Surrogate-model predictions

Pd7Se4 (110) on top of NiSi (011) | ML-estimated r²SCAN+rVV10 | work of separation 2.65 J/m²
C2/m TiO(201) on Fm-3m Pt(100) | ML-estimated r²SCAN+rVV10 | work of separation 4.44 J/m²
CaCl2 (110) on top of PbF2 (110) | ML-estimated r²SCAN+rVV10 | work of separation 0.52 J/m²
CuAlTe2 (103) on top of KCl (110) | ML-estimated r²SCAN+rVV10 | work of separation 0.26 J/m²
Fm-3m ScAs(100) on P212121 BaGeO3(001) | ML-estimated r²SCAN+rVV10 (remark: this method failed a lab check: work of separation) | work of separation 0.67 J/m²
Na2HgO2 (110) on top of GeS (100) | ML-estimated r²SCAN+rVV10 | work of separation 0.45 J/m²
V6Si5 (010) on top of SiO2 (110) [I-42d] | ML-estimated r²SCAN+rVV10 (remark: this method failed a lab check: work of separation) | work of separation 1.83 J/m²
Nb3Se4 (11-20) on top of TiSi2 (001) [Cmcm] | ML-estimated r²SCAN+rVV10 | work of separation 1 J/m²